film of t-HfO2(001) on orthorhombic ScAlN2(010) [wurtzite (10-10)], lattice match 2
functional: ML-r²SCAN+rVV10 with HSE06 band edges
ΔE_v (HfO2 relative to ScAlN2): -2.37 eV

film of tetragonal tristrontium silicate (110) on orthorhombic calcium zirconate (100)
functional: ML-r²SCAN+rVV10 with HSE06 band edges
ΔE_v (Sr3SiO5 relative to CaZrO3): 1.32 eV

film of tetragonal lanthanum copper oxyselenide (100) on cubic strontium oxide (100), lattice match 2
functional: ML-r²SCAN+rVV10 with HSE06 band edges
ΔE_v (LaCuOSe relative to SrO): 1.71 eV

film of orthorhombic Ba2ZnSb2(010) on rhombohedral Ba3Nb2O8(01-12)
functional: ML-r²SCAN+rVV10 with HSE06 band edges
ΔE_v (Ba2ZnSb2 relative to Ba3Nb2O8): 4.49 eV

P21/m PbTi3O7(101) on F-43m AlAs(110)
functional: ML-r²SCAN+rVV10 with HSE06 band edges
ΔE_v (PbTi3O7 relative to AlAs): -2.00 eV

film of hexagonal SrIn2P2(0001) on cubic gallium arsenide (110)
functional: ML-r²SCAN+rVV10 with HSE06 band edges
ΔE_v (SrIn2P2 relative to GaAs): 0.31 eV

film of rhombohedral RbLaO2(0001) on rhombohedral RbHoSe2(0001)
functional: ML-r²SCAN+rVV10 with HSE06 band edges
remark: 4f levels left out
ΔE_v (RbLaO2 relative to RbHoSe2): -0.89 eV

P-3m1 PtS2(0001) on P2/c ScTaO4(010)
functional: ML-r²SCAN+rVV10 with HSE06 band edges
ΔE_v (PtS2 relative to ScTaO4): 2.06 eV

film of emplectite BiCuS2(001) on rhombohedral aluminum fluoride (0001)
functional: ML-r²SCAN+rVV10 with HSE06 band edges
ΔE_v (BiCuS2 relative to AlF3): 6.24 eV

Fm-3m Li2S(111) on I-42d CuAlS2(110)
functional: ML-r²SCAN+rVV10 with HSE06 band edges
ΔE_v (Li2S relative to CuAlS2): -0.82 eV

Pnma Sr2Ge(100) on R3m InGaZnO4(11-20)
functional: ML-r²SCAN+rVV10 with HSE06 band edges
ΔE_v (Sr2Ge relative to InGaZnO4): 2.90 eV

P-4m2 InGaAs2(100) [zincblende (110)] on Pm-3m LaAlO3(110)
functional: ML-r²SCAN+rVV10 with HSE06 band edges
ΔE_v (InGaAs2 relative to LaAlO3): 3.40 eV

film of rhombohedral magnesium carbonate (10-14) on cubic SiGe(110)
functional: ML-r²SCAN+rVV10 with HSE06 band edges
ΔE_v (MgCO3 relative to SiGe): -4.73 eV

P63mc AlN(11-20) on Imma Zn2SnO4(010) [spinel (110)], fit 2
functional: ML-r²SCAN+rVV10 with HSE06 band edges
ΔE_v (AlN relative to Zn2SnO4): 0.30 eV

film of rhombohedral NaRhO2(10-14) on tetragonal barium titanate (100)
functional: ML-r²SCAN+rVV10 with HSE06 band edges
ΔE_v (NaRhO2 relative to BaTiO3): 1.45 eV

film of cubic potassium chloride (100) on B3 beryllium telluride (111)A, lattice match 2
functional: ML-r²SCAN+rVV10 with HSE06 band edges
ΔE_v (KCl relative to BeTe): -4.32 eV

P42/mnm ZnF2(101) on Pbcn Rh2O3(100), fit 2
functional: ML-r²SCAN+rVV10 with HSE06 band edges
ΔE_v (ZnF2 relative to Rh2O3): -2.93 eV

film of half-Heusler yttrium platinum antimonide (100) on cubic zinc selenide (110), lattice match 2
functional: ML-r²SCAN+rVV10 with HSE06 band edges
ΔE_v (YPtSb relative to ZnSe): 1.81 eV

F-43m BAs(111)B on P-3m1 SrMg2Bi2(10-11)
functional: ML-r²SCAN+rVV10 with HSE06 band edges
ΔE_v (BAs relative to SrMg2Bi2): -0.26 eV

R-3m CdCl2(0001) on Fm-3m Mg2Sn(111)
functional: ML-r²SCAN+rVV10 with HSE06 band edges
ΔE_v (CdCl2 relative to Mg2Sn): -5.03 eV

film of 4H-CdBr2(0001) [4H polytype] on trigonal praseodymium oxyselenide (01-11)
functional: ML-r²SCAN+rVV10 with HSE06 band edges
remark: 4f levels left out
ΔE_v (CdBr2 relative to Pr2O2Se): -2.94 eV

film of orthorhombic dicalcium germanide (100) on trigonal magnesium antimonide (0001), lattice match 2
functional: ML-r²SCAN+rVV10 with HSE06 band edges
ΔE_v (Ca2Ge relative to Mg3Sb2): 0.41 eV

I4/mmm Sr4As2O(001) on P63/mmc MoTe2(0001)
functional: ML-r²SCAN+rVV10 with HSE06 band edges
ΔE_v (Sr4As2O relative to MoTe2): 0.62 eV

Cmc21 Al4CO4(110) on P6/mmm Li3N(10-10)
functional: ML-r²SCAN+rVV10 with HSE06 band edges
ΔE_v (Al4CO4 relative to Li3N): -2.34 eV

film of trigonal SrZn2As2(10-11) on monoclinic ditellurium pentoxide (10-1)
functional: ML-r²SCAN+rVV10 with HSE06 band edges
ΔE_v (SrZn2As2 relative to Te2O5): 2.92 eV

film of tetragonal zinc gallium telluride (100) on α-Ge3N4(10-10)
functional: ML-r²SCAN+rVV10 with HSE06 band edges
ΔE_v (ZnGa2Te4 relative to Ge3N4): 1.13 eV

film of cubic magnesium sulfide (100) on hexagonal gallium nitride (11-20)
functional: ML-r²SCAN+rVV10 with HSE06 band edges
ΔE_v (MgS relative to GaN): -0.31 eV

film of cubic calcium sulfide (100) on cubic potassium chloride (100)
functional: ML-r²SCAN+rVV10 with HSE06 band edges
ΔE_v (CaS relative to KCl): 2.55 eV

Fm-3m SrF2(111) on C2 BaTi2O5(10-1)
functional: ML-r²SCAN+rVV10 with HSE06 band edges
ΔE_v (SrF2 relative to BaTi2O5): -3.02 eV

film of cubic barium sulfide (100) on 6H silicon carbide (0001)B
functional: ML-r²SCAN+rVV10 with HSE06 band edges
ΔE_v (BaS relative to SiC): -1.02 eV

film of rhombohedral Ba3As2O8(0001) on cubic sodium bromide (100)
functional: ML-r²SCAN+rVV10 with HSE06 band edges
ΔE_v (Ba3As2O8 relative to NaBr): -0.47 eV